Estimated by a model fitted to DFT

compound & symmetry & system & functional & remark & result \\
\hline
θ-Al2O3 & - & Nb on Al's site next to interstitial Ni & ML-predicted HSE06 & shallow levels aren't counted & -1/-2 thermodynamic level (from VBM) 6.53 eV \\
diamond-cubic Ge & Fd-3m & N_i-O_i pair & ML-HSE06 & shallow levels aren't counted & transition level above valence band (+1/0) 0.61 eV \\
β-Si3N4 & - & one Si atom in place of a host N atom directly beside one As atom in place of a host Si atom & ML-estimated HSE06 & - & stabilization energy of the pair in As_Si(-3) + Si_N(-1) → As_Si–Si_N(-4) 2.18 eV \\
baddeleyite-type HfO2 & - & F at an interstitial site adjacent to interstitial Cu & ML-HSE06 & - & binding energy of the pair in charge state +2 0.57 eV \\
4H-SiC & - & N in place of one Si atom paired with O on the C site & estimated HSE06 & shallow levels aren't counted & E(+2/+1) − E_VBM 0.48 eV \\
rhombohedral LaAlO3 & R-3c & nearest-neighbor pair of substitutional tungsten on the lanthanum sublattice and calcium replacing a lanthanum atom & ML-predicted HSE06 & - & complex binding energy, Ca_La(-1) + W_La(-2) → Ca_La–W_La(-3) -0.17 eV \\
bixbyite Sc2O3 & - & Ti on Sc's site next to interstitial Fe & ML-estimated HSE06 & - & energy released by the reaction Ti_Sc(+1) + Fe_i(+3) → Ti_Sc–Fe_i(+4) -0.57 eV \\
HfZrO4 & Pc & In at a Hf site beside Ca at a Hf site, an ordered alloy & ML-estimated HSE06 & - & fixed-charge binding energy (q = +1) 0.83 eV \\
monoclinic ZrO2 & P21/c & Al_Zr-Te_O pair & surrogate HSE06 & - & binding energy for all-neutral constituents 2.75 eV \\
Si-I & - & Se substitutional next to a vanadium interstitial & surrogate HSE06 & - & binding energy (positive if they attract) (Se_Si(0) + vanadium_i(0) → Se_Si–vanadium_i(0)) 1.23 eV \\
alpha-quartz SiO2 & - & complex of a single Sn atom replacing Si and the K_i defect at nearest-neighbour separation & estimated HSE06 & - & neutral complex dissociation energy 2.67 eV \\
sinoite (Si2N2O) & - & complex of Cl in place of one O atom and F at a N site & ML-HSE06 & - & binding energy with pair and constituents neutral 1.16 eV \\